These calculated values have been blurred a little, so none is exact

beta-Si3N4, O_N-H_i associate / approximate DFT-HSE06 (remark: the host may rearrange around O_N(-1)) / Eb (O_N (q = -1) + H_i (q = -1) ⇌ (O_N–H_i) (q = -2), positive if bound): 0.22 eV
ZnTe, O hopping between interstitial positions, q = 0 / approximate DFT-r2SCAN / migration energy (Em) for three-dimensional transport: 1.25 eV
corundum Al2O3 (space group R-3c), vacancy-mediated F diffusion on the O sublattice, q = +1 / approximate DFT-HSE06 (remark: At the highest saddle the closed shell isn't the lowest electronic state) / migration energy (Em) for three-dimensional transport: 4.93 eV
diamond cubic Si (space group Fd-3m), As on Si's site next to interstitial Cl / approximate DFT-HSE06 / Eb (neutral defects, positive if bound): 1.08 eV
zinc-blende ZnS (space group F-43m), Pt hopping between interstitial positions, q = 0 / approximate DFT-r2SCAN / migration energy (Em) for three-dimensional transport: 0.94 eV
BN (space group F-43m), O on N's site next to Si on B's site / approximate DFT-HSE06 / Eb (O_N (q = -1) + Si_B (q = +1) ⇌ (O_N–Si_B) (q = 0), positive if bound): 2.08 eV
MgO, B_Mg-V_O associate / approximate DFT-HSE06 (remark: B_Mg–v_O can rearrange into a lower defect) / Eb (B_Mg (q = +1) + V_O (q = +2) ⇌ (B_Mg–V_O) (q = +3), positive if bound): 0.27 eV
AlN, Ge_Al-Si_Al associate / approximate DFT-HSE06 / Eb (Ge_Al (q = -1) + Si_Al (q = +1) ⇌ (Ge_Al–Si_Al) (q = 0), positive if bound): 0.98 eV
zircon-type HfSiO4, Ti_Hf / approximate DFT-HSE06 / ε(−/0) − Ev: 3.9 eV
bixbyite In2O3 (space group Ia-3), Mn hopping between interstitial positions, q = +2, unpaired electrons: 5 / approximate DFT-r2SCAN / migration energy (Em) for three-dimensional transport: 1.03 eV
4H-SiC, V_Si-F_i associate / approximate DFT-HSE06 (remark: v_Si–F_i can rearrange into a lower defect) / ε(3−/2−) − Ev: 3.18 eV
tetragonal SnO (space group P4/nmm), Be hopping between interstitial positions, q = +2 / approximate DFT-r2SCAN / migration energy barrier Em parallel to the (0 0 1) plane: 1.24 eV
Ge, Si_Ge-V_Ge associate / approximate DFT-HSE06 / Eb (Si_Ge (q = 0) + V_Ge (q = -1) ⇌ (Si_Ge–V_Ge) (q = -1), positive if bound): -0.04 eV
YF3 (space group Pnma), Br migration by the interstitial mechanism, orthorhombic, charge +1 / approximate DFT-HSE06 / migration energy barrier along the [0 1 0] direction: 1.35 eV
monoclinic HfO2 (space group P2_1/c), Sn_Hf-N_i associate / approximate DFT-HSE06 (remark: N_i can rearrange into a lower defect) / Eb (Sn_Hf (q = 0) + N_i (q = +2) ⇌ (Sn_Hf–N_i) (q = +2), positive if bound): 0.04 eV
hexagonal La2O3 (space group P-3m1), Sr on La's site next to Zr on La's site / approximate DFT-HSE06 / Eb (EF = Ev + Eg/2, positive if bound): 0.22 eV
tetragonal rutile SnO2, N_O-Zn_Sn associate / approximate DFT-HSE06 / ε(2+/3+) − Ev: 1.26 eV
cubic diamond (C), Be_C-Si_C associate / approximate DFT-HSE06 / Eb (EF = Ev + Eg/2, positive if bound): 0.74 eV
cubic Sc2O3 (space group Ia-3), Zr on Sc's site next to a vacancy of Sc / approximate DFT-HSE06 (remark: the host may rearrange around Zr_Sc–v_Sc(+2); the host may rearrange around Zr_Sc–v_Sc(+1)) / ε(+/2+) − Ev: 0.38 eV
alpha-quartz SiO2 (space group P3221), interstitial O next to interstitial O / approximate DFT-HSE06 / Eb (O_i (q = 0) + O_i (q = +1) ⇌ (O_i–O_i) (q = +1), positive if bound): 1.73 eV
zircon (ZrSiO4), V_O-V_Zr associate / approximate DFT-HSE06 (remark: v_O–v_Zr(-4) may not be converged) / ε(4−/2−) − Ev: 4.65 eV
GaN, F_N-S_N associate / approximate DFT-HSE06 / Eb (F_N (q = 0) + S_N (q = +1) ⇌ (F_N–S_N) (q = +1), positive if bound): 0.96 eV
c-BAs, Si_B-Si_B associate / approximate DFT-HSE06 / Eb (Si_B (q = +1) + Si_B (q = +1) + 2 e⁻ ⇌ (Si_B–Si_B) (q = 0), positive if bound): 0.48 eV
baddeleyite (ZrO2), La_Zr-Nb_Zr associate / approximate DFT-HSE06 / Eb (La_Zr (q = -1) + Nb_Zr (q = 0) ⇌ (La_Zr–Nb_Zr) (q = -1), positive if bound): 0.36 eV